Machine-learning estimates, not calculations

formula; symmetry; case; theory; remark; result
monoclinic HfO2; -; pair made of iron at the hafnium position and phosphorus at the hafnium position; ML-estimated HSE06; -; binding energy (positive if they attract) (between neutral defects) 3.58 eV
GaN; -; pair made of boron at the gallium position and lutetium at the gallium position; ML-estimated HSE06; -; binding energy (positive if they attract) (B_Ga(0) + Lu_Ga(0) → B_Ga–Lu_Ga(0)) 0.3 eV
MgO; -; interstitial iron (Fe_i) diffusion, 3+ charge state; surrogate r2SCAN; -; migration barrier 0.77 eV
α-quartz GeO2; P3121, No. 152; pair made of arsenic at the oxygen position and zinc at the germanium position; ML-HSE06; -; binding energy (positive if they attract) (between neutral defects) 3.87 eV
cubic In2O3; -; pair made of tin at the indium position and a cobalt interstitial defect; surrogate HSE06; shallow levels aren't counted; transition level above valence band (+3/+2) 1.54 eV
4H-SiC; -; pair made of rhenium at the silicon position and vanadium at the silicon position; surrogate HSE06; shallow levels aren't counted; transition level below conduction band (+3/+2) 2.88 eV
beta-Si3N4; P63/m, No. 176; pair made of potassium at the silicon position and a chromium interstitial defect; ML-estimated HSE06; -; binding energy (positive if they attract) (K_Si(-3) + Cr_i(0) → K_Si–Cr_i(-3)) 0.96 eV
InP; -; pair made of nitrogen at the phosphorus position and a sodium interstitial defect; ML-predicted HSE06; -; binding energy (positive if they attract) (N_P(0) + Na_i(+1) → N_P–Na_i(+1)) -0.01 eV
HfSiO4; I41/amd; Al on Si's site next to interstitial Co; ML-HSE06; shallow levels aren't counted; transition level above valence band (+2/+1) 1.53 eV
WC-type TaN; P-6m2, No. 187; Vac_N-mediated Li_N diffusion; surrogate r2SCAN; -; migration barrier 4.18 eV
bcc Ta; Im-3m, No. 229; Vac_Ta-mediated F_Ta diffusion; ML-estimated r2SCAN; -; migration barrier 1.26 eV
Si; -; interstitial palladium (Pd_i) diffusion, 2+ charge state; ML-estimated r2SCAN; -; migration barrier 0.63 eV
GaP; -; pair made of tellurium at the phosphorus position and yttrium at the gallium position; ML-HSE06; -; binding energy (positive if they attract) (Fermi level at mid-gap) -0.01 eV
ZnO; -; interstitial aluminum (Al_i) diffusion, 1+ charge state; estimated HSE06; -; migration barrier 1.13 eV
AlN; -; pair made of selenium at the nitrogen position and a nitrogen interstitial; surrogate HSE06; shallow levels aren't counted; transition level below conduction band (+2/0) 3.85 eV
InGaZnO4; P2/m, No. 10; pair made of an iron interstitial defect and a hydrogen interstitial defect, long-range-ordered alloy; estimated HSE06; -; binding energy (positive if they attract) (Fe_i(+2) + H_i(+1) → Fe_i–H_i(+3)) -0.43 eV
Al2O3; C2/m; Si migration by the vacancy mechanism, θ-phase, on O's site, paired with a vacancy of O, charge 0; estimated HSE06; -; migration barrier 3.54 eV
LaAlO3; R-3c; Cr migration by the interstitial mechanism, rhombohedral, charge +2; ML-estimated r2SCAN; -; migration barrier 1.51 eV
rock salt TiC; Fm-3m, No. 225; Vac_C-mediated Ag_C diffusion; ML-predicted r2SCAN; -; migration barrier 5.46 eV
GaAs; -; interstitial vanadium diffusion, neutral charge state; ML-predicted r2SCAN; -; migration barrier 1.11 eV
bulk 2H-WSe2; P63/mmc, No. 194; interstitial silicon (Si_i) diffusion, neutral charge state; ML-r2SCAN; -; migration barrier 0.95 eV
CuAu-I ordered InGaAs2; P-4m2; Al on In's site next to interstitial Co, an ordered alloy; surrogate HSE06; -; binding energy (positive if they attract) (Al_In(0) + Co_i(+2) → Al_In–Co_i(+2)) 0.04 eV
zinc blende SiGe; -; pair made of nitrogen at the germanium position and oxygen at the germanium position, long-range-ordered alloy; estimated HSE06; shallow levels aren't counted; transition level above valence band (0/-1) 0.91 eV
ZnTe; -; pair made of antimony at the zinc position and a tellurium vacancy defect; ML-estimated HSE06; -; binding energy (positive if they attract) (Sb_Zn(+1) + v_Te(0) → Sb_Zn–v_Te(+1)) 1.07 eV